| formula | space group | case | method | remark | result |
|---|---|---|---|---|---|
| tetragonal CaNiIrGe₂ | I-4m2 | - | ML-HSE06 | - | predicted bandgap 0.00 eV |
| cubic CrN | Fm-3m | diffusion of interstitial Cr, ion charge: 3, path: the easiest | ML-r2SCAN on a learned potential's paths | - | migration energy ΔEm 1.14 eV |
| monoclinic Sr₄Nb₈FeO₂₅ | P2₁ | - | ML-r2SCAN+U and HSE06 | - | static εr 40.2 |
| NbW3S8 | Pmm2 | - | ML-r2SCAN+rVV10 | - | predicted bandgap 0.00 eV |
| monoclinic PdSnS₄ | P2/m | - | ML-r2SCAN+rVV10 | - | valence-band hole effective mass 0.82 mₑ |
| Se₄₃As₂₃Ge₁₈Te₁₆ glass | - | - | an ML model of a learned potential | - | mass per unit volume 4.45 g/cm3 |
| rhombohedral KBBr₄ | R3c | (11-20)-oriented surface, from the bulk band edges | ML-HSE06 | - | VBM depth below vacuum 7.56 eV |
| triclinic GaSnF₇ | P-1 | (1-10)-oriented surface | ML-r2SCAN+U | - | VBM depth below vacuum 10.22 eV |
| InAs(100) [F-43m]/Pd₂B(110) [Pnnm] | - | - | ML-r2SCAN+rVV10 | this method failed a lab check | W_sep 1.93 J m-2 |
| tetragonal Pd₅Ag₃Cu₄ | P-4m2 | (113)-oriented surface | ML-r2SCAN | - | vacuum work function 4.77 eV |
| orthorhombic TaNi₂Co₄ | Immm | (114)-oriented surface | ML-PBEsol | - | vacuum work function 4.97 eV |
| Pd | - | dilute Sn dopant | ML-r2SCAN | - | solution enthalpy referenced to the pure solute element -2.04 eV |